Crystal & Space group & Case & Functional & Remark & Result \\
\hline
In(101) in contact with SnO(001) (litharge type) & - & - & ML-r²SCAN+rVV10 & this method failed a lab check & W$_{sep}$ 0.4 J/m² \\
melt-quenched amorphous (SiO$_2$)$_{0.74}$(MgO)$_{0.26}$ & - & - & ML-DFT-r2SCAN & a learned potential made the glass & formation energy per atom -2.9 eV atom⁻¹ \\
tetragonal Sc$_3$Ni$_5$Ga$_2$ & P4/mbm, #127 & neutral point defect V$_\text{Sc}$, scandium chemical potential at its upper limit & ML-DFT-r2SCAN & - & defect formation energy 2.9 eV \\
WIr3 on InAs(110) & - & - & ML-DFT-r2SCAN & - & interfacial energy per unit area (γ$_{int}$) 1.4 J/m² \\